Surrogate-model predictions

Calculations on P-6m2 MoP(10-10) on Im-3m Li(111) with ML-r2SCAN+rVV10 yield an ideal work of separation of 2.47 J/m^2. Calculations on cubic SrMg(100) grown on hexagonal SrAs(10-10) with ML-r2SCAN+rVV10 (remark: this method failed a lab check: work of separation) yield an ideal work of separation of 1.23 J/m^2. Calculations on A15 Nb₃Au(100) grown on cubic Sr₃SnO(110) with ML-r2SCAN+rVV10 yield an ideal work of separation of 1.5 J/m^2. Calculations on tetragonal MnAl(001) grown on cubic KMgF₃(100) with ML-r2SCAN+rVV10 (remark: this method failed a lab check: work of separation) yield an ideal work of separation of 0.73 J/m^2. With ML-r2SCAN+rVV10, we obtain for cubic TiC(100) grown on trigonal Ni₂In₃(01-11) an ideal work of separation of 2.37 J/m^2. With ML-r2SCAN+rVV10, we obtain for cubic RbAu(100) grown on cubic CsF(100) an ideal work of separation of 0.31 J/m^2. Calculations on P63/mmc AuSn(0001) on R-3m AgScO2(0001) with ML-r2SCAN+rVV10 (remark: this method failed a lab check: work of separation) yield an ideal work of separation of 1.96 J/m^2. With ML-r2SCAN+rVV10, we obtain for fcc Pd(100) grown on marcasite-type NiSb₂(101) an ideal work of separation of 3.09 J/m^2. Calculations on cubic LaRu₂(100) grown on cubic ScNiBi(100) with ML-r2SCAN+rVV10 (remark: this method failed a lab check: work of separation) yield an ideal work of separation of 2.51 J/m^2. Calculations on hexagonal Ti₂AlC(0001) grown on WC-type ZrTe(10-10) with ML-r2SCAN+rVV10 yield an ideal work of separation of 2.71 J/m^2. With ML-r2SCAN+rVV10, we obtain for K(110) on B-ended MgB2(0001) (aluminium diboride structure) (remark: this method has passed no lab check, and failed one on pairs that react) an ideal work of separation of 1.73 J/m^2. With ML-r2SCAN+rVV10, we obtain for R-3m PdCoO2(0001) on P63/mmc Ho(10-11) an ideal work of separation of 5.9 J/m^2. With ML-r2SCAN+rVV10, we obtain for cubic Ag₂O(110) grown on cubic Na₂Se(110) an ideal work of separation of 1.03 J/m^2. With ML-r2SCAN+rVV10, we obtain for CrB-type NiB(111) grown on trigonal ZrS₂(0001) (remark: this method failed a lab check: work of separation) an ideal work of separation of 0.42 J/m^2. Calculations on Zn(0001) on a MoO₃(100) substrate with ML-r2SCAN+rVV10 (remark: this method failed a lab check: a work of adhesion's change between two substrates) yield an ideal work of separation of 0.7 J/m^2. With ML-r2SCAN+rVV10, we obtain for Pm-3n Nb3Ge(100) on Fm-3m ThO2(111) (remark: this method failed a lab check: work of separation) an ideal work of separation of 1.38 J/m^2.